Estimated by a model fitted to DFT

film of FeNi3(110) on rubidium tetrafluoroaluminate (001) by ML-predicted r2SCAN+rVV10 (remark: this method failed a lab check: work of separation) -> W_sep 0.13 J m⁻²
film of PtSn2(110) on titanium aluminum carbide 312 (0001) by ML-predicted r2SCAN+rVV10 -> W_sep 3.3 J m⁻²
film of dicobalt silicide (100) on molybdenum phosphide (10-10) by ML-predicted r2SCAN+rVV10 -> W_sep 4.26 J m⁻²
Fm-3m NaCl(110) on R-3m Bi2GeTe4(0001) by ML-predicted r2SCAN+rVV10 -> W_sep 0.24 J m⁻²
I4/mcm SrS2(112) on I41/amd NbBO4(110) by ML-predicted r2SCAN+rVV10 -> W_sep 0.74 J m⁻²
film of CoSn(0001) on vanadium aluminum carbide (0001) by ML-predicted r2SCAN+rVV10 -> W_sep 5.16 J m⁻²
film of Ho2O2Se(0001) on calcium zirconate (100) by ML-predicted r2SCAN+rVV10 -> W_sep 1.5 J m⁻²
film of rhodium monotelluride (10-10) on CaIn2P2(10-10) by ML-predicted r2SCAN+rVV10 (remark: this method failed a lab check: work of separation) -> W_sep 0.97 J m⁻²
film of titanium trialuminide (101) on indium(101) by ML-predicted r2SCAN+rVV10 -> W_sep 2.06 J m⁻²
film of ditungsten carbide (010) on diyttrium carbide (0001) by ML-predicted r2SCAN+rVV10 -> W_sep 3.36 J m⁻²
strontium(111) in contact with barium oxide (001) by ML-predicted r2SCAN+rVV10 (remark: this method failed a lab check: a work of adhesion's change between two substrates) -> W_sep 0.66 J m⁻²
Im-3m Ta(111) on R-3 ZnPdF6(0001) by ML-predicted r2SCAN+rVV10 (remark: this method failed a lab check: work of separation) -> W_sep 6.4 J m⁻²
film of LaPt2(111) on zinc selenide (110) by ML-predicted r2SCAN+rVV10 (remark: this method failed a lab check: work of separation) -> W_sep 1.5 J m⁻²
film of Ta2Se3(10-1) on tantalum carbide (100) by ML-predicted r2SCAN+rVV10 -> W_sep 0.89 J m⁻²
film of silicon(110) on SrMg2As2(0001) by ML-predicted r2SCAN+rVV10 -> W_sep 1.07 J m⁻²
film of potassium iodide (100) on Sb2Te2Se(0001) by ML-predicted r2SCAN+rVV10 -> W_sep 0.22 J m⁻²
P63mc CdS(11-20) on P42/mmc PtS(001) by ML-predicted r2SCAN+rVV10 -> W_sep 0.92 J m⁻²
Fd-3m HfMo2(111) on Im-3m Mo(111) by ML-predicted r2SCAN+rVV10 -> W_sep 5.38 J m⁻²
film of ScNi2(111) on thulium(0001) by ML-predicted r2SCAN+rVV10 -> W_sep 3.7 J m⁻²
film of LaPd3(110) on monoclinic gallium oxide (100) by ML-predicted r2SCAN+rVV10 (remark: this method failed a lab check: work of separation) -> W_sep 1.5 J m⁻²
film of TiRe(100) on copper indium sulfide (110) by ML-predicted r2SCAN+rVV10 (remark: this method failed a lab check: work of separation) -> W_sep 2.7 J m⁻²
film of Gd2BiO2(101) on copper(110) by ML-predicted r2SCAN+rVV10 -> W_sep 1.53 J m⁻²
P-6m2 WC(10-11) on Pnma FeB(001) by ML-predicted r2SCAN+rVV10 -> W_sep 4.04 J m⁻²
film of GST(0001) on germanium monosulfide (100) by ML-predicted r2SCAN+rVV10 -> W_sep 0.32 J m⁻²